crystal  theory  remark  elastic modulus [GPa]
amorphous magnesium gallium oxynitride (Ga/(Mg+Ga) = 0.48, N/(N+O) = 0.5)  ML-r2SCAN+rVV10  a learned potential made the glass  129
amorphous silicon boron oxynitride (B/(Si+B) = 0.13, N/(N+O) = 0.25)  ML-r2SCAN+rVV10  a learned potential made the glass  94
amorphous Sb47As10Ge4Se39  ML-r2SCAN+rVV10  a learned potential made the glass  24.1
amorphous Zr$_{0.63}$Cu$_{0.04}$B$_{0.22}$N$_{0.11}$  ML-r2SCAN  a learned potential made the glass; the modulus is about 15% above a fully relaxed glass's  123
amorphous Si$_{0.61}$P$_{0.29}$Sr$_{0.1}$O$_{2.04}$  ML-r2SCAN+rVV10  a learned potential made the glass  55
amorphous Zn$_{0.42}$In$_{0.33}$Sn$_{0.25}$O$_{x}$  ML-r2SCAN+rVV10  a learned potential made the glass  109
amorphous Mo66Ti25Sb9  ML-r2SCAN  a learned potential made the glass; the modulus is about 15% above a fully relaxed glass's  133
amorphous Ti66Ta34 oxide  ML-r2SCAN+rVV10  a learned potential made the glass  108